Machine-learning estimates, not calculations

| formula | case | functional | result |
|---|---|---|---|
| silicon | complex of germanium at a silicon site and an extra, interstitial nickel atom | estimated HSE06 | binding energy for E_F pinned at the valence band's top -0.07 eV |
| corundum (Al2O3) | V_Al-V_Al pair | estimated HSE06 | binding energy (attraction positive) for v_Al(-1) + v_Al(0) → v_Al–v_Al(-1) 1.37 eV |